1. WS2 (space group P63/mmc), Rh dopant on a W site: ML-r2SCAN+rVV10, against HSE06's band edges depth of the deepest CTL from the closest band edge 0.66 eV
2. CaFe2Pt4 (space group Cmmm): ML-r2SCAN resistivity–mean free path product along the best axis 11.5 ×10⁻¹⁶ Ω m²
3. CuVO4 (space group Imma): ML-r2SCAN+U CB1–CB2 separation within the CBM spin channel 0.04 eV
4. Fm-3m ScSb(100) on I222 Ag2BaSnS4(010): ML-r2SCAN+rVV10 interface dipole -0.35 eV
5. Ca4Sc4BeZn2O13 (space group Cm): ML-r2SCAN E_coh 6.00 eV atom⁻¹
6. Hf3CuZn2 (space group P4/mmm): ML-r2SCAN density 11.6 g/cc
7. Pm-3m CsAu (110) with a Pnma TaVO5 (010) overlayer: ML-r2SCAN+rVV10 interface dipole 2.55 eV
8. CaSrTc2O6 (space group P4/mmm): ML-HSE06 predicted min. direct gap 2.89 eV
9. La2Mg3Cu2 (space group C2/m): ML-r2SCAN incompressibility K 47 GPa
10. HfNiBN (space group P4/nmm): ML-r2SCAN incompressibility K 256 GPa
11. Cs6K4HfP2O10 (space group P-3): ML-r2SCAN shifted to the HSE06 gap nc(589 nm) 1.76
12. SeCl2O6 (space group C2/c): ML-r2SCAN+rVV10 and r2SCAN conduction-band polaron binding energy 195 meV